Estimated by a model fitted to DFT

surrogate r²SCAN+rVV10 run on TaNi2 (001) on a Cd (10-10) substrate finished: work of separation (WoS) = 3.13 J m⁻²
surrogate r²SCAN+rVV10 run on Zr (0001) on a Bi2O2Se (112) substrate (remark: this method failed a lab check: work of separation) finished: work of separation (WoS) = 4.31 J m⁻²
surrogate r²SCAN+rVV10 run on MnAl (001) on a PdSi (011) substrate finished: work of separation (WoS) = 3.04 J m⁻²
surrogate r²SCAN+rVV10 run on IrO2 (100) on an Au (100) substrate finished: work of separation (WoS) = 1.4 J m⁻²
surrogate r²SCAN+rVV10 run on ThIr5 (10-10) on an YOF (0001) substrate (remark: this method failed a lab check: work of separation) finished: work of separation (WoS) = 0.81 J m⁻²
surrogate r²SCAN+rVV10 run on Hf (0001) on a Sb2Te (0001) substrate finished: work of separation (WoS) = 1.87 J m⁻²
surrogate r²SCAN+rVV10 run on R-3m Ca2PI(10-14) on F-43m InAs(110) finished: work of separation (WoS) = 0.69 J m⁻²
surrogate r²SCAN+rVV10 run on InGaAs2 (100) [zincblende (110)] on a FeAs2 (101) substrate finished: work of separation (WoS) = 1.3 J m⁻²
surrogate r²SCAN+rVV10 run on Sn2S3 (001) on a BaF2 (111) substrate finished: work of separation (WoS) = 0.3 J m⁻²
surrogate r²SCAN+rVV10 run on TaN (11-20) [P-6m2] on a CdUO4 (010) substrate (remark: this method failed a lab check: work of separation) finished: work of separation (WoS) = 2.2 J m⁻²
surrogate r²SCAN+rVV10 run on Fd-3m ScNi2(111) on P-3m1 SrZn2P2(0001) (remark: this method failed a lab check: work of separation) finished: work of separation (WoS) = 2.26 J m⁻²
surrogate r²SCAN+rVV10 run on PrH2 (111) on a TiSe (10-10) substrate finished: work of separation (WoS) = 1.1 J m⁻²